compound & space group & system & functional & RPBE ΔE$_{ads}$(*H) [eV] \\
\hline
Sc4RuAg3 & P4/mmm & (111) surface & ML-RPBE & -0.75 \\